Estimated by a model fitted to DFT

| Formula | Functional | Remark | Work of separation [J/m²] |
|---|---|---|---|
| I4/mmm In(110) on Pm-3m CsHgF3(100) | estimated r2SCAN+rVV10 | this method failed a lab check: work of separation | 1.4 |
| I-4 Ni3P(100) on P21/c Co2Al9(001) | estimated r2SCAN+rVV10 | - | 3.4 |
| ScSi(001)/SrCl2(110) | estimated r2SCAN+rVV10 | this method failed a lab check: work of separation | 0.8 |
| Mo3Si(100)/V3B4(001) | estimated r2SCAN+rVV10 | - | 5.1 |
| Ta2N(10-10)/Pd7Se4(100) | estimated r2SCAN+rVV10 | - | 3.6 |
| MgCu2(100)/MnF2(100) | estimated r2SCAN+rVV10 | this method failed a lab check: work of separation | 1.5 |
| Nb(100)/As2Te3(100) | estimated r2SCAN+rVV10 | this method failed a lab check: work of separation | 3.6 |
| Fd-3m PrMg2(100) on Im-3m V(100) | estimated r2SCAN+rVV10 | - | 2.8 |
| ZrSi2(010)/Co2B(211) | estimated r2SCAN+rVV10 | - | 4.5 |
| RbTbS2(10-14)/As2O5(100) | estimated r2SCAN+rVV10 | - | 1.3 |
| GdSb(100)/Sn(100) | estimated r2SCAN+rVV10 | - | 1.1 |
| Ba2In2O5(100)/Ba2SnO4(001) | estimated r2SCAN+rVV10 | - | 1.2 |